Estimates, from a fitted model

For each compound: ML-estimated forbidden gap [electron volts]; ML-estimated heat conductivity [W/(m K)]; ML-estimated volume per atom [Å³]; ML-estimated ΔH_f [eV/atom]
P₂Pt₂O₇ = 2.7 9.6 13.22 -1.64
Li₅Al₀.₉₇Ga₀.₀₃Se₄ = 3.7 2.45 19.62 -1.38
Sr₀.₉₄Bi₀.₀₆CaC₂O₆ (#26) = 5.3 1.63 12.30 -2.46
Dy₀.₃Ca₀.₇CoO₃ = 0.8 2.82 10.34 -2.20
Ba₈H₁₂CuF₆S₀.₀₃O₁₁.₉₇ = 3.3 1.68 13.47 -2.35
Ti(TeO₄)₂ = 3.1 5.8 11.97 -1.63
RbYTe₂O₁.₈S₄.₂ = 2.1 0.96 26.2 -1.14
Ag2CdGeTe4 (I-4) = 0.75 0.88 31.0 -0.19
Cs₀.₂₅Rb₀.₇₅GdZnTe₃ = 2.0 0.78 35.0 -1.24
Mn₂In₁.₈₈Ga₀.₁₂O₇ = 2.1 4.27 10.51 -1.90
Al₀.₄Ga₀.₆Sb = 1.1 13.7 28.6 -0.25
Ga1.96Al0.04Te3H6O12 = 4.3 1.44 11.43 -1.32
SrY₂PdO₅ = 2.5 2.49 13.29 -3.04
Nd2SeTe2 = 1.1 1.28 31.0 -1.84
RbHo₂CuSe₄ = 1.7 1.28 25.8 -1.70
Tl₂Nd₂GeS₆ = 2.4 0.67 25.5 -1.36